Calculated results with some random noise added

With approximate HSE06, we obtain for C on O's site next to Ga on Si's site in α-quartz SiO2 (remark: C_O–Ga_Si(+3) can rearrange into a lower defect; C_O–Ga_Si(+3) may not be converged; C_O–Ga_Si(+1) has rearranged away from the named sites; C_O–Ga_Si can rearrange into a lower defect; the host may rearrange around C_O–Ga_Si(+3)) a ε(+3/+1) referenced to the valence band edge of 2.4 eV.

With approximate HSE06, we obtain for a nearest-neighbor pair of a H_i interstitial and a vacancy on the Hf site in HfO2 (Pca21) (remark: the host may rearrange around v_Hf–H_i(+2); a lower state of v_Hf–H_i(+2) may be missing; v_Hf(0) can rearrange into a lower defect; the host may rearrange around v_Hf(0); v_Hf can rearrange into a lower defect) a stabilization energy of the pair in v_Hf(0) + H_i(+1) + h⁺ → v_Hf–H_i(+2) of 1.42 eV.

With approximate HSE06, we obtain for the oxygen vacancy beside yttrium on the zirconium site in HfZrO4 (Pc) (an ordered alloy) (remark: the host may rearrange around Y_Zr(+1)) a binding energy (Fermi level at the host's own trapped hole's level) of 0.27 eV.

Calculations on Mg on Al's site in α-Al2O3 with approximate HSE06 yield a position of the +1/0 level above the VBM of -0.13 eV.

With approximate HSE06, we obtain for the Al_Ga-Sn_Ga complex in crystalline InGaZnO4, with Ga and Zn ordered in rows an association energy for Al_Ga(0) + Sn_Ga(+1) → Al_Ga–Sn_Ga(+1) of 0.55 eV.

Calculations on Hf occupying one Ga site and substitutional Be on the Ga site side by side in β-Ga2O3 with approximate HSE06 yield a +1/0 level below the conduction band minimum of 3.35 eV.